# Estimates from a network trained on simulations for real and hypothetical materials (not simulated directly)

Task: estimate the ML-r2SCAN+rVV10 with HSE06 band edges result for the Hf2Ge(101) (I4/mcm)/MoTe2(0001) (P63/mmc) interface (remark: this method failed a lab check).
Answer: electron barrier 0.3 eV

Task: estimate the ML-DFT-r2SCAN result for the (001) surface of SbO(SO4) (space group P-1) (from the bulk band edges).
Answer: ionization energy 7.2 eV